Approximate values: calculated results with some random noise added.

The metastable trap level E_t − E_v (2+/+) for Cl on O's site next to Ga on Zr's site in monoclinic ZrO2 (P21/c), according to approximate DFT (r2SCAN), is -0.22 eV.
The short answer is that the approximate DFT (r2SCAN) migration energy for two-dimensional diffusion in the (0 0 1) plane for Cl migration by the vacancy mechanism in MoS2 (P63/mmc, bulk 2H, on S's site, paired with a vacancy of S, charge +1) (remark: In r2SCAN, at the highest saddle, a mostly empty level lies below the host's valence edge, so the defect may not quite hold this charge there) is about 3.10 eV.
The value we adopt for the approximate r2SCAN+rVV10 with HSE06 band edges valence band offset (Ca2Si relative to Ta2O5) of Pnma Ca2Si(001) on C2/c Ta2O5(100) is about 4.78 eV.
Using approximate r2SCAN (Ansatz, on VASP's structure, k points: 4, spin orbit: False), we find that the segregation energy ΔE_seg vs. bulk for interstitial S in the amorphous film of an a-Hf0.50Si0.50/Si contact (site 3, 1 Hf and 5 Si neighbors, sample 4) is about -2.7 eV.
The approximate r2SCAN+rVV10 result for the interface separation energy of a film of MoTe2(001) (P21/m) on Po(110) (Pm-3m) is about 0.1 J m⁻².
The predicted migration barrier in all three dimensions for Br_i diffusion in zinc blende boron arsenide (singly negative), using approximate DFT (r2SCAN), is about 0.7 eV.
Note that the approximate DFT (r2SCAN) energy barrier for migration along [0 1 0] for As migration by the interstitial mechanism in Ga2O3 (C2/m, β-phase, charge +3) is about 1.19 eV.
The approximate hybrid DFT (HSE06) value of the pair binding energy (energy released on pairing) for neutral pair from neutral constituents for a vacant Ga site neighboring a Te-on-As substitution (Va_Ga–Te_As) in zinc blende gallium arsenide (remark: v_Ga can rearrange into a lower defect) is about 2.2 eV.
The entry for a vacant O site neighboring a La-on-Zr substitution (Va_O–La_Zr) in m-zirconia records the approximate PBE0 trap level E_t − E_v (2+/+) as 0.58 eV.
Q: What is the approximate DFT (r2SCAN) transfer energy from bulk Si to bulk Si0.5Ge0.5 for a substitutional Se impurity (Ge or Si site) at the Si0.5Ge0.5-on-Si(001) interface (1.69×10¹⁴ cm⁻²) (remark: the alloy is an ordered stand-in)? A: about 0.06 eV.
Evaluating the transfer energy from bulk Si to bulk Si0.5Ge0.5 for a substitutional In impurity (Ge or Si site) at the Si0.5Ge0.5-on-Si(111) interface (1.95×10¹⁴ cm⁻²) (remark: the alloy is an ordered stand-in) with approximate hybrid DFT (HSE06) gives -0.27 eV.
According to approximate DFT (r2SCAN), the E(d = 4.41 Å) − E(nearest pair) for q = -2 (lowest found) for a Ga-on-Ge substitution neighboring a Ga-on-Ge substitution (Ga_Ge–Ga_Ge) in argutite (germanium dioxide) equals 0.0 eV.
System: Sc migration by the vacancy mechanism in HfO2 (P21/c, monoclinic, on Hf's site, paired with a vacancy of Hf, charge -5) (remark: The guest and the vacancy have formal charges of one sign, so they may repel, and be kept together only by the definition); functional: approximate DFT (r2SCAN); energy barrier for migration along [0 0 1]: 2.2 eV.
